ML-r²SCAN+U predicts that monoclinic Na3Sr3O8 [C2/c, No. 15] has a bulk modulus of 57 GPa.
ML-HSE06 predicts that triclinic C14Li14Cl2F2OTl [P-1, No. 2] has an estimated band gap of 0.74 eV.